Machine-learning estimates, not calculations

ML-estimated r2SCAN+rVV10 run on P63/mmc PtSn(10-11) on Pm-3m HfRu(111) finished: work of separation = 3.79 J/m²
ML-estimated r2SCAN+rVV10 run on tetragonal Mo₂B(211) on a hexagonal Ru(101̄0) substrate finished: work of separation = 5.72 J/m²
ML-estimated r2SCAN+rVV10 run on Pm-3m TiRu(100) on I4/mmm Ca4As2O(001) (remark: this method failed a lab check: work of separation) finished: work of separation = 1.98 J/m²
ML-estimated r2SCAN+rVV10 run on P3121 IrGe4(10-11) on P4/mbm Ta3B2(100) finished: work of separation = 3.83 J/m²
ML-estimated r2SCAN+rVV10 run on CsCl-type YbIn(110) on a bcc Nb(110) substrate finished: work of separation = 2.74 J/m²
ML-estimated r2SCAN+rVV10 run on Pm-3m YbIn(111) on Pnma PtGe(011) finished: work of separation = 2.18 J/m²
ML-estimated r2SCAN+rVV10 run on fcc Rh(100) on a fcc Ag(111) substrate finished: work of separation = 3.18 J/m²
ML-estimated r2SCAN+rVV10 run on rhombohedral LaAlO₃(0001) on a monoclinic SrAl₄O₇(100) substrate finished: work of separation = 2.06 J/m²
ML-estimated r2SCAN+rVV10 run on Pt₃Sn(111)–zircon-type HfSiO₄(101) interface (remark: this method failed a lab check: a work of adhesion's change between two substrates) finished: work of separation = 1.31 J/m²
ML-estimated r2SCAN+rVV10 run on rhombohedral PdCoO₂(011̄2) on a ZrSi2-type HfGe₂(021) substrate finished: work of separation = 1.75 J/m²
ML-estimated r2SCAN+rVV10 run on hexagonal Sr(0001) on a trigonal AgScSe₂(101̄0) substrate (remark: this method failed a lab check: work of separation) finished: work of separation = 1.55 J/m²
ML-estimated r2SCAN+rVV10 run on tetragonal Co₂B(101) on a cubic LaTe(100) substrate finished: work of separation = 2.23 J/m²
ML-estimated r2SCAN+rVV10 run on P63/mmc NiSb(10-10) on Pm-3m HoMg(100) finished: work of separation = 2.84 J/m²
ML-estimated r2SCAN+rVV10 run on fluorite-type NiSi₂(111) on a X₁-La₂SiO₅(010) substrate (remark: this method failed a lab check: work of separation) finished: work of separation = 1.16 J/m²
ML-estimated r2SCAN+rVV10 run on V(110)–TiAl-terminated antiperovskite-type Ti₃AlN(111) interface (remark: this method has passed no lab check, and failed one on pairs that react) finished: work of separation = 4.95 J/m²
ML-estimated r2SCAN+rVV10 run on tetragonal Hf₂Si(101) on a FeB-type ZrGe(010) substrate finished: work of separation = 3.04 J/m²
ML-estimated r2SCAN+rVV10 run on cubic Fe₃O₄(100) on a L21 Co₂FeAl(100) substrate finished: work of separation = 3.22 J/m²
ML-estimated r2SCAN+rVV10 run on cubic Ca(111) on a hexagonal SrPd₅(101̄0) substrate finished: work of separation = 3.59 J/m²
ML-estimated r2SCAN+rVV10 run on hexagonal TaS₂(0001) on a cubic LaPd₃(111) substrate finished: work of separation = 1.89 J/m²
ML-estimated r2SCAN+rVV10 run on fcc Pd(110) on a monoclinic Cu₂GeSe₃(010) substrate (remark: this method failed a lab check: work of separation) finished: work of separation = 2.49 J/m²
ML-estimated r2SCAN+rVV10 run on trigonal Ta₂C(101̄0) on a CrB-type TaB(010) substrate finished: work of separation = 6.29 J/m²
ML-estimated r2SCAN+rVV10 run on cubic BAs(110) on a tetragonal BaAu₂O₄(112) substrate finished: work of separation = 3.01 J/m²
ML-estimated r2SCAN+rVV10 run on Pm-3m TbMg(110) on Pnma GeSe(001) (remark: this method failed a lab check: work of separation) finished: work of separation = 1.96 J/m²
ML-estimated r2SCAN+rVV10 run on cubic Ge(110) on a tetragonal SmSF(001) substrate finished: work of separation = 0.76 J/m²